Estimates, from a fitted model

# ML-estimated volume modulus [GPa]; ML-estimated total thermal conductivity [W/(m K)]; ML-estimated modulus of elasticity [gigapascals]; ML-estimated volume per atom [Å³]
Nb2AlN (niobium aluminum nitride) | 198 23.6 282 13.78
Au-In compound AuIn | 80 63 62 21.0
Mg5AsC2N5 | 74 4.03 80 14.19
CeCo7Cl12 (cerium cobalt chloride) | 26.7 1.40 34.4 21.8
NaCoN2 (sodium cobalt nitride) (C2/m) | 84 16.9 129 11.49
Fe2Cu3Si3O12 | 133 4.69 168 10.56
Zn1.95Fe0.05SiH2O5 | 77 3.87 73 11.52
Fe3P0.3Se0.7 | 119 2.49 120 13.27
cerium(IV) germanate | 171 8.0 175 12.67
YbC (ytterbium carbide) | 98 11.6 109 15.95
Nd-Ta compound NdTa6 | 139 12.9 141 20.0
Co0.05Ge0.95 (cobalt germanide) | 74 19.8 105 20.1
YMn2Sb2 (yttrium manganese antimonide) | 48.0 3.76 72 24.7
Li3Fe(PO4)2 | 80 3.79 121 10.49
MgNiSi3 (magnesium nickel silicide) | 105 27.4 144 15.38
La2MnZrO6 (lanthanum manganese zirconium oxide) (P21/c) | 144 2.56 173 13.64